Compound & Space group & Functional & Electronic dielectric constant \\
\hline
K2 O7 P2 Pd1 & C2/c, no. 15 & ML-DFT-HSE06 & 2.57 \\
Cs4 Se4 V1 & P4$_2$/nmc, no. 137 & ML-DFT-r2SCAN & 4.06 \\